Estimates, from a fitted model

# ML-estimated band gap energy [eV]; ML-estimated dielectric constant; ML-estimated elastic modulus E [GPa]
C2.07Ti0.93H2S | 1.69 9.8 40.8
Nd2Ir1.98Pt0.02O7 | 0.03 16.2 195
CdCr1.9Fe0.1S4 | 1.55 10.8 85
Ga2O2.99Te0.01 | 4.78 11.3 219
Cs2CuNbS4 | 2.73 7.3 24.2
Te3BiGe | 0.15 43.2 38.7
Sr0.14Ba0.86Sc2O4 | 5.13 19.2 180
Li2GaAlTe4 | 2.27 8.7 34.1
Mg2GeSe3.9S0.1 | 2.08 10.7 59
Cs2HgS2(H2O)2 | 2.95 8.8 18.7
Na4Fe3BrO8 | 2.14 11.2 86
Ba3Ge(SbSe4)2 | 1.11 23.4 42.7
Ca2ErTaO6 | 4.61 24.8 207
SrSmAgS3 | 2.53 14.4 77
Ca0.96Cd0.04O | 6.42 12.5 183
NdKSnSe4 [P21/c] | 1.90 12.0 31.3
KB3O5 [P212121] | 7.04 4.89 61
Sr(SbSe2)2 | 1.12 38.3 39.9
Ba3SrFe4Si3O16 | 2.59 12.7 109
Li0.95Zn0.02Ge1.98Ga0.05N3 | 3.82 9.3 214
Pr4Te3O4 | 1.62 21.7 79
Ca6WO8 | 2.33 12.0 167
Sr2PrTaO6 | 4.38 29.2 164
KNa3Ta2Se12 | 1.80 9.9 25.4